Estimates only: a machine-learned model predicted what each named method would give, and no value below is a calculation or measurement. Some random noise has been added.

For a Ni–Cr defect pair (NiGe–CrGe) in diamond-cubic Ge, the surrogate HSE binding energy (positive if they attract) (between neutral defects) is 0.54 eV.
If you need the binding energy (neutral pair from neutral constituents, energy cost of separating the pair) for a Nb_i-Vac_Ge pair in Ge, surrogate HSE gives 2.6 eV.
Using surrogate HSE, we find that the total cluster binding energy for the SeZn3V complex in Si (remark: all defects neutral) is 8.0 eV.
Turning to Au on Ge's site next to interstitial vanadium in diamond-cubic Ge (Fd-3m), the surrogate HSE binding energy (positive if they attract) (between neutral defects) amounts to 1.8 eV.
What does surrogate HSE give for the binding energy (energy cost of separating the pair) for neutral pair from neutral constituents of a pair made of substitutional Be and the Nb interstitial in α-Ge? 2.11 eV.
If surrogate HSE is used for the Pd$_{Si}$–Cr$_{Si}$ complex in diamond cubic elemental silicon (Fd-3m), the resulting binding energy (positive if they attract) (between neutral defects) is 0.9 eV.
Using surrogate HSE, we find that the total binding energy (fully separated minus clustered, neutral charge states throughout) for a complex of one vacancy and two B and two C on adjoining lattice sites in diamond-cubic Ge (No. 227) is 0.49 eV.
Density functional theory with surrogate HSE puts the interstitial binding energy (relative to the existing neutral cluster and a distant neutral interstitial, positive if bound) for an extra Ni atom between lattice sites trapped by a cluster of three Te substituted next to a vacancy in diamond-cubic germanium at 1.97 eV.
Estimated pairing energy (neutral pair from neutral constituents, energy cost of separating the pair) for the complex formed by vanadium at the Si position and O at the Ge position in zinc blende Si0.5Ge0.5 (ordered mixed crystal) (surrogate HSE): 2.07 eV.
This section concerns Pt on Si's site next to S on Si's site in diamond cubic Si (Fd-3m), whose E_bind (neutral defects, energy released on pairing) in surrogate HSE is about 2.1 eV.
The surrogate HSE prediction for the E<sub>b</sub> (positive means attraction) for neutral pair from neutral constituents of Ba on Ge's site next to interstitial C in zinc-blende SiGe (F-43m, an ordered alloy) is 1.9 eV.
In the surrogate HSE description of the O interstitial added to a dopant-vacancy complex of composition Sb4V in diamond-cubic germanium (Fd-3m, #227), the interstitial trapping energy (energy before capture minus energy after, neutral charge states throughout) is 0.8 eV.
Surrogate HSE | a W–Fe defect pair (W_i–Fe_Ge) in zinc-blende Si0.5Ge0.5 (No. 216, an ordered alloy) | association energy for neutral defects (energy released on pairing) | about 2.2 eV
We consider the Fe_i–Ru_i center in α-germanium, for which the surrogate HSE E_bind (> 0 is attractive) for neutral defects is 1.5 eV.
The surrogate HSE E_b (energy released on pairing) for neutral defects for the Ca_Si–H_Si pair in diamond cubic silicon is 3.0 eV.
In the surrogate HSE description of an aluminum interstitial defect paired with a substitutional sodium atom (Al_i–Na_Ge) in diamond-cubic Ge (Fd-3m), the pair binding energy for neutral pair from neutral constituents (positive = bound) is 4.2 eV.
Property: incremental binding energy (separate cluster and interstitial minus the combined complex, all neutral); system: a vacancy with two Sb on neighbouring lattice sites in diamond cubic silicon with a single Mn interstitial attached; surrogate HSE value: about 2.8 eV.
The surrogate HSE data give the binding energy (positive if they attract) (between neutral defects) for Be on Si's site next to interstitial Mn in diamond cubic Si (Fd-3m) as 2.44 eV.
